Estimates, from a fitted model

yeah GdBe4B3O10 has an ML-estimated band gap E_g of 6.7 electronvolts

CsPb0.37Sn0.63I3? ML-estimated bandgap is 1.33 electronvolts.

Subject: Sm6AgBiS11 ML-estimated energy gap
Hi, the value is 1.17 eV.

Specification: ML-estimated band gap of BMo2O9Tb, 2.68 electron volts

For comparison, Hg0.98Co0.02Ga2S4 has an ML-estimated energy gap of 2.84 eV.

-- ML-estimated bandgap of KDy(CS3)2 (space group No. 15) is 2.5 eV

Here, La2GeTeO8 has an ML-estimated band-gap energy of 4.4 eV.

Hi all, just a reminder that the ML-estimated band-gap energy of Ba2HoAsO6 (space group Fm-3m) is 4.55 eV.

entry: BiLiOSe | ML-estimated band gap | 1.0 eV

Na6Ti2S6O is described by an ML-estimated bandgap of 2.02 eV.

Regarding Sn0.77Ge0.23Se, its ML-estimated band gap is 0.78 electron-volts.

Figure 3. Structure of Rb2Cu(SeO3)2, whose ML-estimated band gap is 2.8 eV.

Update: Na1.07K0.93O ML-estimated energy gap is 3.03 electronvolts.

For FeAgI4: ML-estimated bandgap ≈ 3.2 eV

Summary
Ir2SeSI2
ML-estimated energy gap: 1.5 electron volts

We note that SmFeCoSO6 has an ML-estimated band gap E_g of 1.24 electronvolts.